Estimates only: a machine-learned model predicted what each named method would give, and no value below is a calculation or measurement. Some random noise has been added.

Turning to Cu_Si–v_Si in ZrSiO₄ (No. 141), the estimated HSE06 binding energy E_b (neutral defects, energy released on pairing) amounts to 0.8 eV.
Using estimated r²SCAN, we find that the relaxed work of adhesion for an interface holding boron at an areal density of 7.2 nm^-2 between Cr(110) and FeB-structured TiB(101) (remark: not checked against measurements) is 4.7 J/m².
Estimated HSE06 binding energy (positive if they attract) (between neutral defects) for the Sr_In–Hᵢ center in bixbyite In₂O₃ (#206): 2.93 eV.
According to estimated r2SCAN+rVV10, the work of separation after relaxation for a layer of TiN(001) on a substrate of FeB-structured TiSi(210) with carbon at 0.10 monolayer coverage sandwiched between them (remark: this method has passed no lab check, and failed one on pairs that react) equals 1.75 J/m².
The table lists the estimated r²SCAN interfacial segregation energy for antimony substituting for Si in the interfacial region of PdSn3/Si(110) (remark: an idealized interface) as -1.49 eV.
Entry for an interface holding 4.2 atoms of nitrogen per square nanometre between Au(001) and rhombohedral trifluoride-structured AlF3(01-12) (remark: not checked against measurements): estimated r²SCAN relaxed film-substrate work of separation = 0.15 J/m².
Evaluating the complex binding energy for neutral defects (positive means attraction) for N on the S site complexed with a vacant S site in 2H-molybdenum disulfide (P6$_{3}$/mmc, no. 194) with estimated HSE06 gives 1.9 eV.
Turning to bismuth on a host lattice site at the plane of contact between NiGe and SiGe(001) (remark: an idealized interface), the estimated r²SCAN bulk-to-interface transfer energy (dopant energy at the best interface site minus that in the semiconductor) amounts to -0.95 eV.
Estimated HSE06 interstitial trapping energy for a complex of one vacancy and four Al on adjoining lattice sites in diamond-cubic Ge (Fd-3m) after capturing interstitial vanadium (remark: all defects neutral): about 2.45 eV.
This section concerns a defect pair of a substitutional hafnium impurity at the silicon site and a substitutional rhenium impurity at the silicon site (Hf_{Si}–Re_{Si}) in zinc-blende GeSi (ordered alloy phase), whose E_bind (positive means attraction) for neutral defects in estimated HSE06 is about 0.3 eV.
For Sn(100) on anti-anatase-structured Mo2N(100) with hydrogen impurities at 1.2e15 cm⁻² between them (remark: this method has passed no lab check, and failed one on pairs that react), the estimated r2SCAN+rVV10 relaxed separation work is about 0.5 J/m².
If estimated HSE06 is used for interstitial C next to interstitial W in BN (F-43m), the resulting pair binding energy (neutral defects, energy cost of separating the pair) is 4.71 eV.
Turning to the Bi(0001)/Ti-terminated aluminium diboride-structured TiB2(0001) boundary decorated with 9.5 atoms/nm² of sulfur (remark: this method has passed no lab check, and failed one on pairs that react), the estimated r2SCAN+rVV10 relaxed work of separation amounts to 0.6 J/m².
The estimated r²SCAN value of the relaxed separation work (lower of the values for leaving the impurity on the film or on the substrate) for an interface holding a sheet density of 1.1e15 boron atoms per cm² between W(110) and Hf-terminated orthorhombic perovskite-structured SrHfO3(101) (remark: not checked against measurements) is 1.0 J/m².
Note on an Ag–Te defect pair (Ag_i–Te_O) in cubic yttrium(III) oxide: E_bind (neutral pair from neutral constituents, energy released on pairing) with estimated HSE06 is about 0.19 eV.
